Estimates for ideal, clean interfaces

LaRu₂(100) on SnSe(010) [Cmcm] / ML-r2SCAN+rVV10 (remark: this method failed a lab check: work of separation) / interface separation energy 1.72 J m-2
NbGe₂(0001) on HfS₂(0001) / ML-r2SCAN+rVV10 (remark: this method failed a lab check: work of separation) / interface separation energy 0.79 J m-2